Machine-learning estimates, not calculations

| compound | functional | remark | work of separation [J/m²] |
|---|---|---|---|
| Pm-3m HfRu(111) on F-43m TiCoSb(110) | ML-estimated r2SCAN+rVV10 | this method failed a lab check: work of separation | 3.5 |
| Zr(0001) on a Sn-terminated CaSnO3(010) substrate | ML-estimated r2SCAN+rVV10 | this method failed a lab check: a work of adhesion's change between two substrates | 5.1 |
| I4/mcm Ta2Ni(110) on Cmcm TaB(001) | ML-estimated r2SCAN+rVV10 | - | 5.8 |
| Rh(111) on Pd-ended PdCoO2(0001) (delafossite structure) | ML-estimated r2SCAN+rVV10 | this method has passed no lab check, and failed one on pairs that react | 4.7 |
| Pm-3n V3Sb(100) on I4/mmm Ca4Bi2O(001) | ML-estimated r2SCAN+rVV10 | this method failed a lab check: work of separation | 1.6 |
| Pm-3n Nb3Ge(111) on I4/mcm CoSn2(100) | ML-estimated r2SCAN+rVV10 | - | 3 |
| Fm-3m Pd(100) on P21/c Ca3WO6(010) | ML-estimated r2SCAN+rVV10 | this method failed a lab check: work of separation | 1.5 |
| Sn(100) on a corundum-structured In2O3(11−20) substrate | ML-estimated r2SCAN+rVV10 | this method failed a lab check: a work of adhesion's change between two substrates | 0.9 |
| Ce(111) on a LaAlO3(10−10) substrate | ML-estimated r2SCAN+rVV10 | this method failed a lab check: a work of adhesion's change between two substrates | 1.9 |
| R-3m PtCoO2(01-12) on I4/m Ti5Se4(110) | ML-estimated r2SCAN+rVV10 | - | 1.8 |
| Pnma GdAlO3(100) on R-3m Sr3P2O8(01-12) | ML-estimated r2SCAN+rVV10 | - | 1.9 |
| Fd-3m HfW2(110) on F-43m BeSe(110) | ML-estimated r2SCAN+rVV10 | this method failed a lab check: work of separation | 2.1 |
| Ca(001) on a BaF2(110) substrate | ML-estimated r2SCAN+rVV10 | this method failed a lab check: a work of adhesion's change between two substrates | 0.6 |
| Mg(0001) on MoO2(−101) (tugarinovite structure) | ML-estimated r2SCAN+rVV10 | this method has passed no lab check, and failed one on pairs that react | 2.1 |
| Pmmn Ag3Sn(001) on P213 CoSi(100) | ML-estimated r2SCAN+rVV10 | - | 2 |
| Fd-3m LiZn(100) on Fm-3m Co(111) | ML-estimated r2SCAN+rVV10 | - | 2.6 |
| I4/mcm CuAl2(110) on P3121 IrGe4(0001) | ML-estimated r2SCAN+rVV10 | - | 2.3 |
| Fm-3m Pt(100) on Im-3m Fe(110) | ML-estimated r2SCAN+rVV10 | - | 5.4 |
| P4/mmm NbRu(101) on Im-3m V(111) | ML-estimated r2SCAN+rVV10 | - | 4.7 |
| R-3 MgTiO3(0001) on F-43m ZnTe(111)B | ML-estimated r2SCAN+rVV10 | - | 0.9 |
| P63/mmc Ti(10-11) on I4/mmm Gd2BiO2(001) | ML-estimated r2SCAN+rVV10 | - | 3.3 |
| Fd-3m TiW(100) [bcc (100)] on Cmcm YGe(111) | ML-estimated r2SCAN+rVV10 | - | 2.8 |
| I4/mmm VNi3(001) on Pm-3m TmAu(111) | ML-estimated r2SCAN+rVV10 | - | 3.3 |
| Fm-3m Cs2PtCl6(111) on Immm CsO(010) | ML-estimated r2SCAN+rVV10 | - | 0.5 |
| P42/mnm MoO2(100) on P2/c InNbO4(110) | ML-estimated r2SCAN+rVV10 | this method failed a lab check: work of separation | 1.2 |
| P6/mmm YGa2(10-11) on I-42d AgAlSe2(110) | ML-estimated r2SCAN+rVV10 | this method failed a lab check: work of separation | 1.2 |
| Pm-3n Nb3Sn(100) on Pca21 ZrO2(100) | ML-estimated r2SCAN+rVV10 | this method failed a lab check: work of separation | 2.4 |
| Fm-3m Al(111) on I4/mcm W2B(101) | ML-estimated r2SCAN+rVV10 | - | 4 |
| Au(111) on a graphite-structured C(0001) substrate | ML-estimated r2SCAN+rVV10 | this method failed its lab check | 0.5 |
| Pm-3m SrTiO3(100) on Pa-3 RuS2(100) | ML-estimated r2SCAN+rVV10 | - | 0.9 |
| P63/mmc WSe2(0001) on Fm-3m Mg2Sn(111) | ML-estimated r2SCAN+rVV10 | - | 0.4 |
| P-3m1 SiTe2(10-10) on Fm-3m Co2FeAl(110) | ML-estimated r2SCAN+rVV10 | - | 2.1 |